{"formula": "CsZn2SnP3", "sg": "P42/mmc", "case": "(210) surface", "xc": "ML-RPBE", "H adsorption energy (RPBE) [eV]": -0.19}
{"formula": "non-crystalline aluminum silicon oxynitride (Al0.71Si0.29O1.279N0.244)", "xc": "ML-r2SCAN+rVV10", "remark": "a learned potential made the glass", "elastic modulus [GPa]": 149}
{"formula": "InAl3N4(010) slab", "sg": "Cm", "case": "from the bulk band edges", "xc": "ML-r2SCAN", "VBM depth below vacuum [eV]": 5.60}
{"formula": "Ba2CdB2S6", "sg": "P-1", "xc": "ML-r2SCAN", "remark": "without LO-TO splitting", "maximum zone-center phonon frequency (no LO-TO splitting) [cm^-1]": 854}
{"formula": "Pt3Sn5Co5Nb4(100) slab", "sg": "P4/mmm", "xc": "ML-r2SCAN", "electron work function [eV]": 4.47}
{"formula": "Sr2Nb2O7(010) (Cmc21) on MoTe2(0001) (P63/mmc)", "xc": "ML-r2SCAN+rVV10", "remark": "this method failed a lab check", "ideal work of separation [J m⁻²]": 0.36}
{"formula": "CuAu(101)/wurtzite-type ZnO(10−10)", "xc": "ML-r2SCAN+rVV10 with HSE06 band edges", "electron Schottky barrier [eV]": 0.45}
{"formula": "MgPdCuAg", "sg": "F-43m", "case": "(100) surface", "xc": "ML-RPBE", "C adsorption energy (RPBE) [eV]": 3.62}